amorphous In57Si18Sb17Hf8 oxide
functional: ML-DFT-r2SCAN
remark: a learned potential made the glass
zero-frequency dielectric constant: 13.6

AgW2O2F9 in P2/c, no. 13
functional: ML-DFT-r2SCAN
low-frequency dielectric constant: 6.02

Si0.46875Ge0.46875Sn0.0625/SiGe (Ge content 21.875%) heterojunction, (001) orientation, at the in-plane lattice constant of Si0.375Ge0.625
functional: ML-HSE06 with spin–orbit coupling
remark: this method failed a lab check
valence band offset E_v(first layer) − E_v(second layer): 0.28 eV

KOsBeH7 in C2221, (110) surface
functional: ML-DFT-r2SCAN
surface energy per unit area: 0.17 J m⁻²

CdGaON in Pca2_1, no. 29, substitutional Co impurity at the Ga site (Co_{Ga})
functional: ML-r²SCAN with HSE06 band edges
remark: further charges may be stable
(+/0) thermodynamic transition level above the valence band edge: 0.99 eV

Al0.875Ga0.125As0.9375P0.0625/GaAsP (P content 18.75%) heterojunction, (001) orientation, at the in-plane lattice constant of Al0.9375Ga0.0625As
functional: ML-HSE06 with spin–orbit coupling
remark: this method failed a lab check
conduction band offset E_c(second layer) − E_c(first layer): -0.06 eV

Cu host with Ca solute at T = 700 K
functional: ML-DFT-r2SCAN
grain boundary segregation free energy: -1.35 eV

amorphous Ge20Se30Te24S26
functional: ML-DFT-r2SCAN
remark: a learned potential made the glass
zero-frequency dielectric constant: 10.7